Properties predicted by machine learning for possibly hypothetical materials.

With ML-r²SCAN+rVV10, we obtain for LiZnGaAs2 (#43) (temperature: 300) an isotopically pure average lattice thermal conductivity at 300 K (r2SCAN, BTE) of 5 W/(m·K). With ML-r2SCAN meta-GGA, we obtain for Zn16CoCu3Ni3Au (Im-3m) a predicted energy band gap of 0.0 eV.